# ML estimates for materials that may not exist (not first-principles results)

amorphous 66CaO·21TeO<sub>2</sub>·13BaO by ML-r²SCAN with HSE06's shift (remark: a learned potential made the glass; this method failed a lab check) → predicted E<sub>Tauc</sub> 3.86 eV
triclinic Sb<sub>8</sub>Se<sub>3</sub>S<sub>9</sub> (P-1, no. 2), interstitial F (F<sub>i</sub>) by an ML model of the study of a defect (r²SCAN+rVV10, against HSE06's band edges) (remark: further charges may be stable) → mid-gap defect formation energy in the most favourable chemical-potential limit 0.52 eV
amorphous Sb76Sr24 oxide by an ML model of a learned potential → dens. 4.48 g/cm^3
amorphous Si<sub>0.7</sub>W<sub>0.3</sub>O<sub>1.789</sub>N<sub>0.341</sub> by ML-r²SCAN with HSE06's shift (remark: a learned potential made the glass; this method failed a lab check) → predicted E<sub>Tauc</sub> 3.93 eV
Sr2Pa2O7 (Fd-3m), Y on Sr's site by ML-r²SCAN with HSE06 band edges (remark: further charges may be stable) → acceptor ionization energy (0/-) 3.95 eV
film of Se(10-10) [P3<sub>1</sub>21] on BN(0001) [P6<sub>3</sub>/mmc], lattice match 2 by ML-r²SCAN+rVV10 with HSE06 band edges → VBO (Se relative to BN) 1.40 eV
Cd<sub>0.25</sub>Mg<sub>0.75</sub>S<sub>0.875</sub>Se<sub>0.125</sub>/Si<sub>0.9375</sub>Ge<sub>0.0625</sub> heterostructure, strained to Si<sub>0.90625</sub>Sn<sub>0.09375</sub> (001) by ML-HSE06 + spin-orbit coupling (remark: this method failed a lab check) → CBO (Si<sub>0.9375</sub>Ge<sub>0.0625</sub> relative to Cd<sub>0.25</sub>Mg<sub>0.75</sub>S<sub>0.875</sub>Se<sub>0.125</sub>) -0.49 eV
orthorhombic ZnSb (Cmcm, no. 63) by ML-r²SCAN+rVV10 → shear elastic modulus 24.4 GPa
amorphous As<sub>45</sub>Se<sub>55</sub> by an ML model of a learned potential → dens. 4.25 g/cm^3
monoclinic Sr<sub>6</sub>Bi<sub>2</sub>SbN (P2<sub>1</sub>/c, no. 14) by ML-r²SCAN+rVV10 → valence-band hole effective mass 1.00 m₀
monoclinic ScAl<sub>7</sub>N<sub>8</sub> (Cm, no. 8) by ML-r²SCAN → electron effective mass m* 0.36 m₀
monoclinic Sn<sub>2</sub>SiSe<sub>4</sub> (C2/m, no. 12) by ML-HSE06 → valence-band hole effective mass 0.45 m₀